Output of a DFT surrogate (not simulated directly)

ML-r²SCAN+rVV10 and r²SCAN run on Al6Ag10B4Te15S5 (C2) finished: highest polar longitudinal optical phonon frequency = 683 cm^-1
ML-r²SCAN+rVV10 run on Li(110) [Im-3m]/GaP(111)B [F-43m] stack finished: minimum interfacial distance = 2.4 Å
ML-r²SCAN + SOC run on Zn4As2BrCl (P2/m) finished: spin splitting ΔCB = 0 meV
ML-r²SCAN+U run on trigonal sodium magnesium chromium fluoride NaMgCrF6 (P-31c) finished: C33 = 56 GPa
ML-DFT (r2SCAN) run on rhombohedral chromium indium fluoride CrInF6 (R-3) finished: C12 = -6 GPa
ML-r²SCAN+rVV10 run on triclinic Li2 S9 Si3 Y1 (P-1) finished: vibrational Helmholtz free energy at 200 K = 33 meV/atom
ML-DFT (r2SCAN) run on hexagonal MgCaPt4Sn2 intermetallic (P-6m2) finished: DOS at EF with SOC = 0.44 per eV per atom
ML-DFT (r2SCAN) run on tetragonal MnRhZn2 intermetallic (I4/mmm) finished: sound velocity vT (shear mode) = 2.6 km s⁻¹
ML-r²SCAN+rVV10 run on Al(111) on Ti2N(101) (remark: this method failed a lab check) finished: work of adhesion (lesser of the work of separation and twice the metal surface energy) = 2.1 J m-2
ML-DFT (r2SCAN) run on orthorhombic ordered Hf0.75Ti0.25B (Cmcm) finished: lowest plasmon frequency = 21 eV
ML-DFT (r2SCAN) run on tetragonal titanium copper silicide Ti8CuSi3 (P4/mmm) finished: minimum principal-axis bare plasma energy ħω_p,min = 1.9 eV
ML-DFT (r2SCAN) run on tetragonal F1 Fr5 O16 Si4 Tb4 (I-4) finished: Fröhlich α (holes) = 11